Estimates, from a fitted model

Note that the room-temperature ML-estimated isotropic shear modulus of TmB2N2 is 120 GPa.
Note that the room-temperature ML-estimated isotropic shear modulus of MnAlGe2 is 60 GPa.